Estimated by a model fitted to DFT

alpha-quartz SiO2 [P3221], substitutional Ba on the Si site and a single Cu interstitial on neighbouring sites by surrogate HSE06 => complex binding energy, Ba_Si(-2) + Cu_i(-1) → Ba_Si–Cu_i(-3) -0.18 eV
theta-Al2O3, C on Al's site next to interstitial Ni by ML-HSE06 => binding energy with the Fermi level at the conduction band's bottom 2.87 eV
alpha-gallium(III) nitride, complex formed by a vanadium interstitial and a fluorine substitutional on nitrogen by surrogate HSE => binding energy (positive = bound) for (F_N–vanadium_i)³⁺ formed from F_N²⁺ + vanadium_i¹⁺ -0.71 eV
monoclinic HfO2, nearest-neighbor pair of tantalum in place of one hafnium atom and rhenium substituting for hafnium by ML-HSE06 => binding energy when E_F lies at the host's own trapped hole's level -0.52 eV
BN [F-43m], scandium in place of one boron atom beside an As_N substitution by ML-predicted HSE06 => binding energy (positive if they attract) (between neutral defects) -0.63 eV
wurtzite AlN, substitutional La on the Al sublattice beside Fe on the Al site by surrogate HSE06 => charge-neutral pair binding energy 0.2 eV
3C-SiC [F-43m], H_i defect with the Sn_C substitutional defect as its nearest neighbour by ML-estimated HSE06 => binding energy for all-neutral constituents 0.66 eV
c-Si, Ta on Si's site next to interstitial H by ML-predicted HSE06 => binding energy of the pair in charge state +2 -0.07 eV